Surrogate-model predictions

Crystal  Symmetry  System  Method  Remark  Result
C  Fd-3m  Si on C's site next to interstitial N  ML-estimated hybrid DFT (HSE06)  shallow levels aren't counted  (0/-) level relative to the valence band maximum 3.1 eV
θ-Al2O3  C2/m  Nb dopant on an Al site adjacent to a Zn dopant on an Al site (Nb_Al–Zn_Al)  surrogate hybrid DFT (HSE06)  shallow levels aren't counted  (0/-) level relative to the valence band maximum 4.89 eV
h-BN  P63/mmc  Ag dopant on a B site adjacent to an interstitial Cl atom (Ag_B–Cl_i)  surrogate hybrid DFT (HSE06)  shallow levels aren't counted  (+/0) level relative to the valence band maximum 0.75 eV
wurtzite GaN  P63mc  Ag on Ga's site next to B on Ga's site  ML-predicted hybrid DFT (HSE06)  shallow levels aren't counted  (0/-) level relative to the valence band maximum 0.93 eV
alpha-quartz GeO2  P3121  Mn dopant on a Ge site adjacent to an Y dopant on a Ge site (Mn_Ge–Y_Ge)  estimated hybrid DFT (HSE06)  shallow levels aren't counted  (0/-) level relative to the valence band maximum 3.14 eV
β-Ga2O3  -  In dopant on a Ga site adjacent to a P dopant on an O site (In_Ga–P_O)  surrogate hybrid DFT (HSE06)  shallow levels aren't counted  (3+/+) level relative to the valence band maximum 1.79 eV
w-AlN  -  Mn dopant on an Al site adjacent to a Ti dopant on an Al site (Mn_Al–Ti_Al)  ML-predicted hybrid DFT (HSE06)  shallow levels aren't counted  (0/-) level relative to the valence band maximum 4.03 eV
Si2N2O  Cmc21  Be on Si's site next to C on N's site  ML-hybrid DFT (HSE06)  shallow levels aren't counted  (2+/+) level relative to the valence band maximum 0.9 eV
bixbyite In2O3  Ia-3  W dopant on an In site adjacent to an interstitial C atom (W_In–C_i)  ML-hybrid DFT (HSE06)  shallow levels aren't counted  (3+/2+) level relative to the valence band maximum 1.85 eV
2H-WSe2  P63/mmc  interstitial H next to interstitial vanadium (V, which isn't a vacancy)  estimated hybrid DFT (HSE06)  shallow levels aren't counted  (+/0) level relative to the valence band maximum 0.92 eV
monoclinic O2Zr  -  Cu dopant on a Zr site adjacent to a Si dopant on a Zr site (Cu_Zr–Si_Zr)  estimated hybrid DFT (HSE06)  shallow levels aren't counted  (0/-) level relative to the valence band maximum 1.02 eV
4H-CSi  -  Ti dopant on a Si site adjacent to an interstitial Cl atom (Ti_Si–Cl_i)  ML-estimated hybrid DFT (HSE06)  shallow levels aren't counted  (0/-) level relative to the valence band maximum 2.5 eV
2H-S2W  -  In dopant on a W site adjacent to a Mn dopant on a W site (In_W–Mn_W)  ML-predicted hybrid DFT (HSE06)  shallow levels aren't counted  (-/2-) level relative to the valence band maximum 1.12 eV
ceria (CeO2)  -  C dopant on an O site adjacent to a Zn dopant on a Ce site (C_O–Zn_Ce)  estimated hybrid DFT (HSE06)  shallow levels aren't counted  (4+/2+) level relative to the valence band maximum 2 eV
zinc-blende InP  F-43m  Zr on In's site next to a vacancy of In  surrogate hybrid DFT (HSE06)  shallow levels aren't counted  (0/-) level relative to the valence band maximum 0.39 eV
bromellite (BeO)  -  B dopant on a Be site adjacent to an interstitial N atom (B_Be–N_i)  ML-hybrid DFT (HSE06)  shallow levels aren't counted  (2+/+) level relative to the valence band maximum 1.85 eV
rhombohedral AlLaO3  R-3c  Zr dopant on a La site adjacent to an interstitial F atom (Zr_La–F_i)  ML-hybrid DFT (HSE06)  shallow levels aren't counted  (+/0) level relative to the valence band maximum 0.82 eV
anatase (O2Ti)  -  As dopant on an O site adjacent to a Mg dopant on a Ti site (As_O–Mg_Ti)  ML-hybrid DFT (HSE06)  shallow levels aren't counted  (+/0) level relative to the valence band maximum 2.73 eV
HfZrO4  Pc  Be on Zr's site next to P on O's site, an ordered alloy  surrogate hybrid DFT (HSE06)  shallow levels aren't counted  (3+/+) level relative to the valence band maximum 2.74 eV
wurtzite ZnO  P63mc  Ga on O's site next to Ga on O's site  surrogate hybrid DFT (HSE06)  shallow levels aren't counted  (2+/0) level relative to the valence band maximum 1.63 eV
tetragonal HfO4Si  I41/amd  Ti dopant on a Si site adjacent to a W dopant on a Hf site (Ti_Si–W_Hf)  ML-hybrid DFT (HSE06)  shallow levels aren't counted  (-/2-) level relative to the valence band maximum 5.83 eV
fluorite CaF2  -  As dopant on a F site adjacent to a Ga dopant on a F site (As_F–Ga_F)  estimated hybrid DFT (HSE06)  shallow levels aren't counted  (4+/3+) level relative to the valence band maximum 2.76 eV
cubic AsGa  -  Mn dopant on a Ga site adjacent to an interstitial Li atom (Mn_Ga–Li_i)  estimated hybrid DFT (HSE06)  shallow levels aren't counted  (+/0) level relative to the valence band maximum 0.07 eV
diamond cubic Si  Fd-3m  K on Si's site next to Se on Si's site  ML-estimated hybrid DFT (HSE06)  shallow levels aren't counted  (0/-) level relative to the valence band maximum 0.95 eV